ML estimates for materials that may not exist (not calculations).

We ran ML-HSE06 with spin–orbit coupling on the junction between Ga0.125In0.875As and In0.625Al0.375P0.6875Sb0.3125, strained to In0.75Al0.25As (001) (remark: this method failed a lab check) and found that its hole barrier from the first layer into the second is 0.0 eV.
When Al0.625Ga0.375N/In0.125Al0.4375Ga0.4375N on GaN(0001) is calculated with ML-HSE06 with spin–orbit coupling (remark: this method failed a lab check), the hole barrier from the first layer into the second is -0.2 eV.
We ran ML-HSE06 with spin–orbit coupling on the junction between GaSb0.5625As0.4375 and AlP, strained to InP (110) (remark: this method failed a lab check) and found that its hole barrier from the first layer into the second is 1.2 eV.
When In0.375Ga0.625As/In0.125Al0.375Ga0.5As0.625Sb0.375 on InP(001) is calculated with ML-HSE06 with spin–orbit coupling (remark: this method failed a lab check), the hole barrier from the first layer into the second is -0.1 eV.
When the junction between In0.1875Al0.1875Ga0.625As and InSb, strained to GaAs0.6875P0.3125 (110) is calculated with ML-HSE06 with spin–orbit coupling (remark: this method failed a lab check), the hole barrier from the first layer into the second is -1.5 eV.
When the junction between Ga0.3125Al0.6875Sb and Al0.625In0.375As, strained to GaAs (001) is calculated with ML-HSE06 with spin–orbit coupling (remark: this method failed a lab check), the hole barrier from the first layer into the second is 1.1 eV.
We ran ML-HSE06 with spin–orbit coupling on the junction between CdTe0.1875Se0.8125 and InP0.6875As0.3125, strained to InP (001) (remark: this method failed a lab check) and found that its hole barrier from the first layer into the second is -0.1 eV.
When In0.5625Al0.4375As/CdS0.125Te0.875 on CdTe(001) is calculated with ML-HSE06 with spin–orbit coupling (remark: this method failed a lab check), the hole barrier from the first layer into the second is 0.3 eV.
When Al0.1875Ga0.8125P0.875Sb0.125/AlAs0.25P0.75 on GaAs(110) is calculated with ML-HSE06 with spin–orbit coupling (remark: this method failed a lab check), the hole barrier from the first layer into the second is 0.6 eV.
When In0.5625Al0.125Ga0.3125As/AlAs0.375Sb0.625 on GaAs0.625Sb0.375(001) is calculated with ML-HSE06 with spin–orbit coupling (remark: this method failed a lab check), the hole barrier from the first layer into the second is -0.2 eV.
We ran ML-HSE06 with spin–orbit coupling on the junction between Ga0.875Al0.125Sb and GaAs, strained to GaP (001) (remark: this method failed a lab check) and found that its hole barrier from the first layer into the second is 1.2 eV.
When In0.4375Ga0.5625As/InAs0.75P0.25 on In0.75Al0.25As(001) is calculated with ML-HSE06 with spin–orbit coupling (remark: this method failed a lab check), the hole barrier from the first layer into the second is 0.1 eV.
When the junction between Ga0.8125In0.1875As and Ge0.875Si0.125, strained to GaAs (001) is calculated with ML-HSE06 with spin–orbit coupling (remark: this method failed a lab check), the hole barrier from the first layer into the second is -0.4 eV.
We ran ML-HSE06 with spin–orbit coupling on the junction between GaSb and Ga0.0625Al0.9375Sb, strained to InP (001) (remark: this method failed a lab check) and found that its hole barrier from the first layer into the second is 0.4 eV.
When the junction between Ga0.75In0.25As and Ga0.3125In0.6875P, strained to InP (001) is calculated with ML-HSE06 with spin–orbit coupling (remark: this method failed a lab check), the hole barrier from the first layer into the second is 0.4 eV.
We ran ML-HSE06 with spin–orbit coupling on the junction between GaSb0.5625As0.4375 and Al0.75Ga0.25As0.875Sb0.125, strained to In0.4375Ga0.5625P (001) (remark: this method failed a lab check) and found that its hole barrier from the first layer into the second is 0.9 eV.
When the junction between Ga0.5625Al0.4375N and In0.3125Al0.5Ga0.1875N, strained to AlN (10−10) is calculated with ML-HSE06 with spin–orbit coupling (remark: this method failed a lab check), the hole barrier from the first layer into the second is -0.5 eV.
When the junction between AlSb and Al0.6875In0.3125As, strained to InAs (001) is calculated with ML-HSE06 with spin–orbit coupling (remark: this method failed a lab check), the hole barrier from the first layer into the second is 0.4 eV.
We ran ML-HSE06 with spin–orbit coupling on the junction between AlP and GaP0.5625As0.4375, strained to GaP (110) (remark: this method failed a lab check) and found that its hole barrier from the first layer into the second is -1.0 eV.
When In0.1875Al0.6875Ga0.125As/In0.3125Al0.1875Ga0.5P on Al0.8125Ga0.1875As(110) is calculated with ML-HSE06 with spin–orbit coupling (remark: this method failed a lab check), the hole barrier from the first layer into the second is 0.2 eV.
We ran ML-HSE06 with spin–orbit coupling on GaAs0.875P0.125/In0.625Al0.375P on AlAs0.75P0.25(001) (remark: this method failed a lab check) and found that its hole barrier from the first layer into the second is 0.5 eV.
We ran ML-HSE06 with spin–orbit coupling on the junction between In0.625Ga0.375P0.1875Sb0.8125 and Al0.75In0.25Sb, strained to GaSb (001) (remark: this method failed a lab check) and found that its hole barrier from the first layer into the second is 0.2 eV.
We ran ML-HSE06 with spin–orbit coupling on In0.0625Ga0.9375Sb/AlP0.25Sb0.75 on GaSb(001) (remark: this method failed a lab check) and found that its hole barrier from the first layer into the second is 0.5 eV.
When the junction between InP and Al0.25Ga0.75As0.9375P0.0625, strained to InP (110) is calculated with ML-HSE06 with spin–orbit coupling (remark: this method failed a lab check), the hole barrier from the first layer into the second is -0.4 eV.
When the junction between In0.25Al0.75As0.75Sb0.25 and In0.875Ga0.125As0.8125Sb0.1875, strained to InP0.75Sb0.25 (001) is calculated with ML-HSE06 with spin–orbit coupling (remark: this method failed a lab check), the hole barrier from the first layer into the second is -0.2 eV.
When In0.25Ga0.75As/Al0.9375Ga0.0625As on InP(001) is calculated with ML-HSE06 with spin–orbit coupling (remark: this method failed a lab check), the hole barrier from the first layer into the second is 0.5 eV.
We ran ML-HSE06 with spin–orbit coupling on the junction between Ga0.1875Al0.8125As and AlP, strained to ZnSe0.8125Te0.1875 (110) (remark: this method failed a lab check) and found that its hole barrier from the first layer into the second is 0.5 eV.
When the junction between Ga0.5Al0.5N and Mg0.375Cd0.0625Zn0.5625O, strained to Al0.9375Ga0.0625N (0001) is calculated with ML-HSE06 with spin–orbit coupling (remark: this method failed a lab check), the hole barrier from the first layer into the second is -0.2 eV.
We ran ML-HSE06 with spin–orbit coupling on the junction between GaSb0.0625As0.9375 and GaSb0.5625As0.4375, strained to Si0.25Ge0.75 (110) (remark: this method failed a lab check) and found that its hole barrier from the first layer into the second is -0.6 eV.
We ran ML-HSE06 with spin–orbit coupling on InP/In0.6875Ga0.3125As0.5P0.5 on In0.75Al0.25As(001) (remark: this method failed a lab check) and found that its hole barrier from the first layer into the second is -0.3 eV.
We ran ML-HSE06 with spin–orbit coupling on the junction between Ga0.5Al0.5P and AlP, strained to In0.1875Al0.8125P (001) (remark: this method failed a lab check) and found that its hole barrier from the first layer into the second is 0.3 eV.
When Al0.8125Ga0.1875P/In0.875Ga0.125As on InP(001) is calculated with ML-HSE06 with spin–orbit coupling (remark: this method failed a lab check), the hole barrier from the first layer into the second is -0.6 eV.